# Values estimated by a neural network for materials that may not exist

a-GeO2–Al2O3 (79.5 mol% GeO2, 20.5 mol% Al2O3) by ML-DFT-HSE06 (remark: a learned potential made the glass) → estimated E_g including tail states 4.72 eV
a-Si0.56Mg0.38Ti0.06O1.12N0.33 by ML-DFT-r2SCAN (remark: a learned potential made the glass) → estimated E_g including tail states 2.57 eV
a-Ga0.53Al0.47O1.19N0.21 by ML-DFT-r2SCAN (remark: a learned potential made the glass) → estimated E_g including tail states 2.87 eV
a-Ga14Sb61Se25 (at.%) by ML-DFT-HSE06 (remark: a learned potential made the glass) → estimated gap without tail states 1.35 eV
a-Ge30Si4Sb13Se53 (at.%) by ML-DFT-HSE06 (remark: a learned potential made the glass) → estimated gap without tail states 1.86 eV
a-Ga18Si15As34S33 (at.%) by ML-r2SCAN+D3 (remark: a learned potential made the glass) → estimated gap without tail states 1.78 eV
amorphous Si48Al45Sr7 oxynitride with 6% N by ML-DFT-r2SCAN (remark: a learned potential made the glass) → estimated E_g including tail states 3.91 eV
amorphous Al56As31Y13 oxide by ML-DFT-HSE06 (remark: a learned potential made the glass) → estimated E_g including tail states 4.98 eV
a-Ta0.46Si0.35Y0.19O1.07N0.71 by ML-DFT-HSE06 (remark: a learned potential made the glass) → estimated E_g including tail states 3.45 eV
a-Ge19Si11Te70 (at.%) by ML-r2SCAN+D3 (remark: a learned potential made the glass) → estimated gap without tail states 1.01 eV
a-Ge41Sb22Te13S24 (at.%) by ML-DFT-HSE06 (remark: a learned potential made the glass) → estimated gap without tail states 1.42 eV
a-SiO2–SrO (87 mol% SiO2, 13 mol% SrO) by ML-DFT-r2SCAN (remark: a learned potential made the glass) → estimated E_g including tail states 4.43 eV
amorphous Sb19Ga8Si2Se71 by ML-DFT-HSE06 (remark: a learned potential made the glass) → estimated gap without tail states 1.60 eV
a-Ge56As20S24 (at.%) by ML-DFT-HSE06 (remark: a learned potential made the glass) → estimated gap without tail states 1.59 eV
a-SiO2–La2O3–Y2O3–Al2O3 (75 mol% SiO2, 13.8 mol% La2O3, 6.9 mol% Y2O3, 4.4 mol% Al2O3) by ML-DFT-HSE06 (remark: a learned potential made the glass) → estimated E_g including tail states 5.80 eV
a-Ge45Se55 (at.%) by ML-r2SCAN+D3 (remark: a learned potential made the glass) → estimated gap without tail states 1.60 eV
amorphous As20Sb14Se40S26 by ML-r2SCAN+D3 (remark: a learned potential made the glass) → estimated gap without tail states 1.58 eV
a-Ga8As28Se64 (at.%) by ML-DFT-HSE06 (remark: a learned potential made the glass) → estimated gap without tail states 2.08 eV
a-SrO–TiO2–Sc2O3–SiO2 (39.1 mol% SrO, 30.2 mol% TiO2, 11.7 mol% Sc2O3, 19 mol% SiO2) by ML-DFT-r2SCAN (remark: a learned potential made the glass) → estimated E_g including tail states 3.61 eV
a-As60Sb35S5 (at.%) by ML-r2SCAN+D3 (remark: a learned potential made the glass) → estimated gap without tail states 1.15 eV
a-As21Te79 (at.%) by ML-r2SCAN+D3 (remark: a learned potential made the glass) → estimated gap without tail states 0.89 eV
a-S75Si25 by ML-r2SCAN+D3 (remark: a learned potential made the glass) → estimated gap without tail states 2.99 eV
a-Ga11Ge12As15Te38Se24 (at.%) by ML-DFT-HSE06 (remark: a learned potential made the glass) → estimated gap without tail states 1.59 eV
amorphous Ge43Te18Se39 by ML-r2SCAN+D3 (remark: a learned potential made the glass) → estimated gap without tail states 1.28 eV